Estimated by a model fitted to DFT

We ran ML-r2SCAN+rVV10 on P4/mmm PdHg(111) on Fm-3m PtIn2(110) and found that its work of separation is 2.2 J/m².